Estimates, from a fitted model

# ML-estimated index n; ML-estimated thermal conductivity [W/m·K]; ML-estimated Debye temperature Θ_D [kelvin]; ML-estimated shear modulus [gigapascals]; ML-estimated zero-frequency dielectric constant
Li0.75Na0.25LuO2 is 1.9 3.51 410 62 14
AlSrH2Cl3O2 is 1.7 1.42 307 19 7.1
Ga3Cs5F14 is 1.4 1.34 198 11 6.4
Be2Li4K2O5 is 1.6 2.96 554 34 9
KNaTeO4 (space group P3m1) is 1.6 2.06 324 23 7.2
ZnGeBiS2Br3 is 2.5 0.65 174 12 17
RuDy12O20 is 2.0 3.29 392 67 15
Ca2CS4 is 2.0 2.66 288 14 8
Ba9Bi8S21 is 3.1 0.74 211 22 46
NaMn0.91Sn1.09O4 is 2.0 3.20 434 51 11
HgS2H6O2 is 1.9 1.16 199 7.8 8
Mn2NiPb3O9 is 2.8 1.57 310 53 38
RbI0.75Cl0.25 is 1.6 1.56 119 5.5 4.9
As2F6 is 1.5 1.29 186 7.0 8
BiMnBrO2 is 2.3 1.34 217 26 26
Ca5Na6C6O20 is 1.6 2.14 456 28 9
InCl3 is 1.8 1.69 166 7.8 6.4
KFeI4 is 2.1 0.76 111 5.5 6.4
Na3Si7Sn6Ru3O26 is 1.9 2.38 420 43 9
NaRbSeO4 is 1.5 1.35 285 16 6.2
Ba2Sb2O7 is 1.9 2.98 439 71 15
SC6N2F4 (space group P-1, no. 2) is 1.7 2.12 208 4.6 3.6
Ce1.6Eu0.4S3 is 2.8 1.11 278 35 19
HgAs2C2 is 2.6 5.9 166 13 9
N2H8SiI6 (space group Fm-3m, no. 225) is 2.0 0.94 146 5.5 5.8
N2H8PdBr6 is 2.0 1.35 177 6.7 5.5
InLuS3 is 2.5 2.29 229 23 13
B3Cu9(OH)19I8 is 1.9 1.14 244 14 5.8
GdCuSe2ClS6 is 2.5 1.31 213 13 9
Al0.96Ga0.04N is 2.1 49.1 933 130 9
Ti2N2O is 3.2 7.7 628 90 43
AlH2SnO2F3 is 1.7 1.95 356 27 11